Estimates, from a fitted model

ML-estimated Debye temperature θ_D [K]:
Ni₂.₉₉Sb₂Y₀.₀₁: 308
BiPd₂Y: 174
Ni3Y7: 220
hexagonal PbSe₂V (P6̄m2): 172
OsB2O: 477
CuLaTe₂: 213
cubic Au₂Zn (Fd3̄m): 178
OTi₄Zn₂: 428
Cd₂Se₂Tl: 148
Co₆SiW₆: 395
NdSe₃: 209
AgH₁₆C₇SO₃F₃: 271
PtRhSn: 254
YbMg2Hf3Bi2P3: 236
Cu₂IrZn: 308
Ba₁₀Li₃Sc₃Si₈: 225
Pt4Rh2O: 265
AuSn₃Sr: 183
As₂Tl: 152
Au₂Mg₂NiOs: 234
BaCrFeP2 (I4/mmm): 353
CaMn4Cl8: 228
hexagonal La₇Te₃ (P6₃mc): 184
tetragonal MoY₈ (I4/mmm): 222
Yb3SiAg8Sn6Pt4: 180
DyNbO₁₀Sb₄: 326
EuPd4Ge12: 222
MgPSc: 489
SbSr₃: 187
Ru₂Yb: 225
NiBe13: 1035
LuMo₆Pb₆: 251